# Estimates from a network trained on simulations for possibly hypothetical materials

According to ML-r2SCAN+rVV10, monoclinic RhPbS₃ (P2₁/m) has an energy of formation including the spin-orbit interaction of -0.42 eV/atom.

At the ML-DFT (r2SCAN) level, glassy B-Co-Ni (35 at.% Co and 20 at.% Ni, balance B) (remark: a learned potential made the glass) shows a mean coordination number ⟨r⟩ of 11.2.